# A fitted model's guesses for materials that may not exist

C (P63/mmc, hexagonal), dilute limit of S doping by ML-r2SCAN+rVV10 => E_sol relative to the pure solute element 4.5 eV
antifluorite Mg2Si, Cu_Mg, in the growth environment that most promotes this defect by ML-r2SCAN with HSE06 band edges (remark: further charges may be stable) => formation energy for EF in the middle of the band gap 1.1 eV